Estimates for ideal, clean interfaces

Pd3Sn (111)/ZrB2 (0001) junction
functional: surrogate r2SCAN+rVV10
work of separation: 4.25 J/m²

HfSi (001)/NdCd (100) junction
functional: surrogate r2SCAN+rVV10
work of separation: 2.46 J/m²

TiAl-terminated Ti3AlC (001)–Zn (0001) interface
functional: surrogate r2SCAN+rVV10
remark: this method has passed no lab check, and failed one on pairs that react
work of separation: 2.12 J/m²

Im-3m Fe(100) on Pnma IrSi(010)
functional: surrogate r2SCAN+rVV10
work of separation: 3.82 J/m²

IrO2 (100)/NaLuS2 (10-14) junction
functional: surrogate r2SCAN+rVV10
remark: this method failed a lab check: work of separation
work of separation: 0.93 J/m²

P4/mmm CuAu(110) on I4/mmm MoSi2(110)
functional: surrogate r2SCAN+rVV10
work of separation: 3.05 J/m²

Ta(110) on PbO(001) (litharge structure)
functional: surrogate r2SCAN+rVV10
remark: this method failed a lab check: a work of adhesion's change between two substrates
work of separation: 0.81 J/m²

La2BiO2 (101)/PaN (100) junction
functional: surrogate r2SCAN+rVV10
work of separation: 1.69 J/m²

Sc2Se3 (001)/TiNb3O6 (10-11) junction
functional: surrogate r2SCAN+rVV10
work of separation: 1.16 J/m²

Fm-3m Ir2P(110) on Fm-3m Cu(111)
functional: surrogate r2SCAN+rVV10
work of separation: 3.23 J/m²

t-ZrO2 (101)/SrF2 (111) junction
functional: surrogate r2SCAN+rVV10
work of separation: 0.91 J/m²

YMg (111)/monoclinic MoO2 (010) junction
functional: surrogate r2SCAN+rVV10
work of separation: 3.83 J/m²

Cs2O (10-14)/Pb2ZrTiO6 (110) [perovskite (100)] junction
functional: surrogate r2SCAN+rVV10
work of separation: 1.96 J/m²

ZrNi3 (10-10)/CoPt (100) junction
functional: surrogate r2SCAN+rVV10
work of separation: 4.26 J/m²

LaCu2 (0001)/NbB2 (10-11) junction
functional: surrogate r2SCAN+rVV10
work of separation: 2.83 J/m²

R3m NiS(11-20) on Cmcm YSi(111)
functional: surrogate r2SCAN+rVV10
work of separation: 1.96 J/m²

Ni2In3 (01-11)/YPd3 (100) junction
functional: surrogate r2SCAN+rVV10
work of separation: 2.82 J/m²

P4/nmm HfSiS(001) on F-43m InP(110)
functional: surrogate r2SCAN+rVV10
remark: this method failed a lab check: work of separation
work of separation: 0.31 J/m²

Pm-3m ScPt3(111) on Fm-3m Cu(100)
functional: surrogate r2SCAN+rVV10
work of separation: 3.52 J/m²

BeO (11−20)–Tl (0001) interface
functional: surrogate r2SCAN+rVV10
remark: this method failed a lab check: a work of adhesion's change between two substrates
work of separation: 0.39 J/m²

Ta2Ni (211)/LaMg (100) junction
functional: surrogate r2SCAN+rVV10
work of separation: 2.7 J/m²

Ga2Se3 (010)/tetragonal BaTiO3 (110) junction
functional: surrogate r2SCAN+rVV10
work of separation: 1.02 J/m²

FePt (101)/CaSb2O6 (10-11) junction
functional: surrogate r2SCAN+rVV10
remark: this method failed a lab check: work of separation
work of separation: 1.36 J/m²

HfB2 (0001)/HfB12 (111) junction
functional: surrogate r2SCAN+rVV10
work of separation: 9.2 J/m²

Pt6Si5 (001)/ThSiO4 (100) junction
functional: surrogate r2SCAN+rVV10
remark: this method failed a lab check: work of separation
work of separation: 1.52 J/m²

AgAlS2 (103)/Ba3P2O8 (0001) junction
functional: surrogate r2SCAN+rVV10
work of separation: 0.52 J/m²

Cr3C2 (100)/YPt3 (110) junction
functional: surrogate r2SCAN+rVV10
work of separation: 4.48 J/m²

MgAl2O4 (001)–CuPd (110) interface
functional: surrogate r2SCAN+rVV10
remark: this method failed a lab check: a work of adhesion's change between two substrates
work of separation: 0.93 J/m²

TaN-terminated Ta2N (10−11)–Rh (001) interface
functional: surrogate r2SCAN+rVV10
remark: this method has passed no lab check, and failed one on pairs that react
work of separation: 4.17 J/m²

HgCdTe2 (112) [zincblende (110)]/HfSiO4 (101) junction
functional: surrogate r2SCAN+rVV10
work of separation: 0.51 J/m²

SiTe2 (10-10)/triclinic HfZrO4 (101) [baddeleyite (-101)] junction
functional: surrogate r2SCAN+rVV10
remark: this method failed a lab check: work of separation
work of separation: 0.45 J/m²

WSi2 (101)/Tl (10-10) junction
functional: surrogate r2SCAN+rVV10
work of separation: 1.36 J/m²